Learned estimates of DFT results for possibly hypothetical materials (not simulated directly)

formula, theory, remark, static dielectric constant
melt-quenched amorphous Hf-Zn-Bi-O (cation ratio Hf:Zn:Bi = 68:18:14), ML-DFT (r2SCAN), a learned potential made the glass, 20.4
"melt-quenched amorphous Al/Ga/Zn-doped SnO2 (13 cation % Al, 8 cation % Ga and 3 cation % Zn)", ML-DFT (r2SCAN), a learned potential made the glass, 13.9
"melt-quenched amorphous germanium-tellurium-selenium (58 at.% Ge, 27 at.% Te and 15 at.% Se)", ML-DFT (r2SCAN), a learned potential made the glass, 26.6
amorphous Si87Pd9Zr4 oxide, ML-DFT (r2SCAN), a learned potential made the glass, 4.45